crystal; theory; interface dipole potential [eV]
P63/mmc Zr(0001) on Pa-3 PtAs2(100); ML-r2SCAN+rVV10; -0.70